{"compound": "orthorhombic RbFeBr₃", "space_group": "Pnma, orthorhombic", "method": "ML-r²SCAN+U+rVV10", "highest longitudinal phonon frequency at gamma [cm-1]": 227}
{"compound": "monoclinic MnSe₂S", "space_group": "P2₁/m, monoclinic", "method": "ML-r²SCAN+rVV10", "highest longitudinal phonon frequency at gamma [cm-1]": 374}
{"compound": "orthorhombic Zr₂Sc₄B₆WO₂₂", "space_group": "Pnma, orthorhombic", "method": "ML-r2SCAN meta-GGA", "highest longitudinal phonon frequency at gamma [cm-1]": 1391}
{"compound": "orthorhombic Re₂O₅(SO₄)₂", "space_group": "Pba2, orthorhombic", "method": "ML-r²SCAN+rVV10", "highest longitudinal phonon frequency at gamma [cm-1]": 1359}
{"compound": "monoclinic Hf₇Cd₃Si₂O₂₁", "space_group": "P2₁/c, monoclinic", "method": "ML-r2SCAN meta-GGA", "highest longitudinal phonon frequency at gamma [cm-1]": 1019}
{"compound": "triclinic La₂YAgS₅", "space_group": "P1̄, triclinic", "method": "ML-r²SCAN+rVV10", "highest longitudinal phonon frequency at gamma [cm-1]": 337}
{"compound": "Mg5HgSe6", "space_group": "C2/m", "method": "ML-r2SCAN meta-GGA", "highest longitudinal phonon frequency at gamma [cm-1]": 296}
{"compound": "orthorhombic Cu₄PtO₅", "space_group": "Cccm, orthorhombic", "method": "ML-r²SCAN+U", "highest longitudinal phonon frequency at gamma [cm-1]": 650}
{"compound": "TlIn3Se4", "space_group": "I422", "method": "ML-r²SCAN+rVV10", "highest longitudinal phonon frequency at gamma [cm-1]": 209}
{"compound": "orthorhombic Y₅P₃O₃", "space_group": "Pmm2, orthorhombic", "method": "ML-r2SCAN meta-GGA", "highest longitudinal phonon frequency at gamma [cm-1]": 552}
{"compound": "Ca3Ga2Ge3P6", "space_group": "I-43m", "method": "ML-r2SCAN meta-GGA", "highest longitudinal phonon frequency at gamma [cm-1]": 376}
{"compound": "monoclinic HoWO₄Br", "space_group": "C2/m, monoclinic", "method": "ML-r2SCAN meta-GGA", "highest longitudinal phonon frequency at gamma [cm-1]": 1019}
{"compound": "monoclinic Cu₄MnSn₂S₇", "space_group": "C2, monoclinic", "method": "ML-r2SCAN meta-GGA", "highest longitudinal phonon frequency at gamma [cm-1]": 351}
{"compound": "Sr3In2P4", "space_group": "C2/c", "method": "ML-r²SCAN+rVV10", "highest longitudinal phonon frequency at gamma [cm-1]": 336}
{"compound": "rhombohedral NaNdSe₂", "space_group": "R3̄m, rhombohedral", "method": "ML-r²SCAN+rVV10", "highest longitudinal phonon frequency at gamma [cm-1]": 220}
{"compound": "triclinic ordered Hf₀.₅Zr₀.₅O₂", "space_group": "P1, triclinic", "method": "ML-r2SCAN meta-GGA", "highest longitudinal phonon frequency at gamma [cm-1]": 775}
{"compound": "monoclinic Na(H₃PO₄)(HCrO₄)", "space_group": "P2₁, monoclinic", "method": "ML-r²SCAN+rVV10", "highest longitudinal phonon frequency at gamma [cm-1]": 3472}
{"compound": "hexagonal Hf₃N₄ (trihafnium tetranitride)", "space_group": "P6₃/m, hexagonal", "method": "ML-r2SCAN meta-GGA", "highest longitudinal phonon frequency at gamma [cm-1]": 802}
{"compound": "MgInGaO4", "space_group": "P4122", "method": "ML-r²SCAN+U", "highest longitudinal phonon frequency at gamma [cm-1]": 697}
{"compound": "trigonal Lu₅V₂O₁₂", "space_group": "P321, trigonal", "method": "ML-r²SCAN+U", "highest longitudinal phonon frequency at gamma [cm-1]": 783}
{"compound": "NH3", "space_group": "P213", "method": "ML-r²SCAN+rVV10", "highest longitudinal phonon frequency at gamma [cm-1]": 3530}
{"compound": "rhombohedral Mn₂ScCr₃Se₈", "space_group": "R3̄m, rhombohedral", "method": "ML-r2SCAN meta-GGA", "highest longitudinal phonon frequency at gamma [cm-1]": 289}
{"compound": "monoclinic Bi₄Te₃O₃", "space_group": "Cm, monoclinic", "method": "ML-r²SCAN+rVV10", "highest longitudinal phonon frequency at gamma [cm-1]": 488}
{"compound": "trigonal Nb₃IBr₇", "space_group": "P3m1, trigonal", "method": "ML-r²SCAN+rVV10", "highest longitudinal phonon frequency at gamma [cm-1]": 304}